ordered Mg$_{0.7}$Zn$_{0.3}$O in #59 / ML-DFT (r2SCAN) / electronic permittivity by r2SCAN 3.46
Ba2Ga5As5 in Pnma / ML-r²SCAN and r²SCAN+rVV10 / electronic permittivity 13.1
FeMnBiBaO$_5$ in #129 / ML-DFT (r2SCAN) / electronic permittivity 6.10
Y$_4$As$_2$S$_3$ in #12 / ML-r²SCAN and r²SCAN+rVV10 / electronic permittivity 7.92
Ca3ZnSe4 in P-43m / ML-DFT (r2SCAN) / electronic permittivity by r2SCAN 4.17
Ag$_2$EuSiSe$_4$ in #23 / ML-hybrid DFT (HSE06) / electronic permittivity 6.69
Bi$_2$S$_3$ in #166 / ML-DFT (r2SCAN) / electronic permittivity by r2SCAN 11.7
As$_2$S$_3$ in #164 / ML-r²SCAN and r²SCAN+rVV10 / electronic permittivity 17.5
SnRh$_2$CaO$_6$ in #26 / ML-DFT (r2SCAN) / electronic permittivity by r2SCAN 7.62
Nb$_2$SiO$_7$ in #3 / ML-DFT (r2SCAN) / electronic permittivity 4.61
Cu2Ti3O8 in P-1 / ML-hybrid DFT (HSE06) / electronic permittivity 5.05
Pb$_4$Sc$_2$NaKO$_{12}$ in #2 / ML-DFT (r2SCAN) / electronic permittivity by r2SCAN 4.39
BeCuLaSi$_2$S$_7$ in #144 / ML-hybrid DFT (HSE06) / electronic permittivity 5.67
12R-Mn$_3$CeBa$_4$O$_{12}$ / ML-DFT (r2SCAN) / electronic permittivity 5.31
UPaLiO$_6$ in #60 / ML-DFT (r2SCAN) / electronic permittivity by r2SCAN 4.85
Rb4Mg2PbSn in Amm2 / ML-hybrid DFT (HSE06) / electronic permittivity 9.7